Estimates for ideal, clean interfaces

Formula; Method; Remark; W_sep [J/m2]
lead fluoride (111) deposited on calcium selenide (100); ML-estimated r²SCAN+rVV10; -; 0.68
hafnium (0001)/calcium fluoride (111) (fluorite structure) interface; ML-estimated r²SCAN+rVV10; this method failed a lab check: a work of adhesion's change between two substrates; 0.68
TaNi2 (001) deposited on cubic cadmium sulfide (110); ML-estimated r²SCAN+rVV10; this method failed a lab check: work of separation; 2.16
P63/mmc Ti2AlC(0001) on R-3m B13C2(0001); ML-estimated r²SCAN+rVV10; -; 4.66
rhodium silicide (100) deposited on LiZn (100); ML-estimated r²SCAN+rVV10; -; 2.19
chromium tetraboride (101) deposited on Hf5Ge3 (10-10); ML-estimated r²SCAN+rVV10; -; 4.21
Ta2Ni (110) deposited on platinum dioxide (100); ML-estimated r²SCAN+rVV10; this method failed a lab check: work of separation; 6.25
praseodymium oxytelluride (101) deposited on indium germanate (110); ML-estimated r²SCAN+rVV10; -; 1.17
zinc tungstate (010) deposited on SiC2N4 (100); ML-estimated r²SCAN+rVV10; -; 0.8
diiron boride (001) deposited on monoclinic bismuth vanadate (010); ML-estimated r²SCAN+rVV10; this method failed a lab check: work of separation; 1.91
CZTSe (100) deposited on barium stannate (100); ML-estimated r²SCAN+rVV10; -; 0.51
LaCd (100) deposited on Y3TaO7 (010); ML-estimated r²SCAN+rVV10; this method failed a lab check: work of separation; 1.41
Cu3Au (111) deposited on CaMg2As2 (0001); ML-estimated r²SCAN+rVV10; this method failed a lab check: work of separation; 1.4
P-31m Ta2N(10-10) on I4/mmm TiH2(101); ML-estimated r²SCAN+rVV10; -; 3.11
PrMg2 (100) deposited on KLaO2 (0001); ML-estimated r²SCAN+rVV10; this method failed a lab check: work of separation; 0.27
rhenium (0001) deposited on SrGa4O7 (100); ML-estimated r²SCAN+rVV10; this method failed a lab check: work of separation; 2.6